Estimated by a model fitted to DFT

Task: estimate the surrogate r2SCAN+rVV10 result for Pm-3n Mo3Si(110)/P-3m1 Ti2O(10-10).
Answer: work of separation 4.89 J/m²

Q: What does surrogate r2SCAN+rVV10 give for Fd-3m ZrW2(100)/P-3m1 Ta2C(01-11)?
A: The work of separation is 4.45 J/m².

Q: What does surrogate r2SCAN+rVV10 give for Fm-3m NbC(100)/Pm-3m NdCd(100)?
A: The work of separation is 2.19 J/m².

Task: estimate the surrogate r2SCAN+rVV10 result for P63/mmc Ru(10-10) on P42/mnm MgH2(100) (remark: this method failed a lab check: work of separation).
Answer: work of separation 2.48 J/m²

Q: What does surrogate r2SCAN+rVV10 give for Pm-3m YPt3(110)/Pm-3m ScPt3(100)?
A: The work of separation is 4.25 J/m².

Q: What does surrogate r2SCAN+rVV10 give for MgWO4(010) with an Al(111) overlayer (remark: this method failed a lab check: a work of adhesion's change between two substrates)?
A: The work of separation is 0.64 J/m².

Task: estimate the surrogate r2SCAN+rVV10 result for P6/mmm HfB2(10-11)/Im-3m Fe(100).
Answer: work of separation 4.42 J/m²

Q: What does surrogate r2SCAN+rVV10 give for Pnma SnSe(100) on R-3m RbLuSe2(11-20)?
A: The work of separation is 0.43 J/m².

Q: What does surrogate r2SCAN+rVV10 give for Pm-3m CuAu3(100)/R3m MoS2(0001) (remark: this method failed a lab check: work of separation)?
A: The work of separation is 0.99 J/m².

Task: estimate the surrogate r2SCAN+rVV10 result for Li2SiO3(100) with a Pb(001) overlayer (remark: this method failed a lab check: a work of adhesion's change between two substrates).
Answer: work of separation 0.27 J/m²

Q: What does surrogate r2SCAN+rVV10 give for Fm-3m Rb2PtCl6(111)/P63mc InN(0001)A?
A: The work of separation is 0.84 J/m².

Task: estimate the surrogate r2SCAN+rVV10 result for I4/mcm Mo5Si3(101)/R-3c Cr2O3(01-12) (remark: this method failed a lab check: work of separation).
Answer: work of separation 2.57 J/m²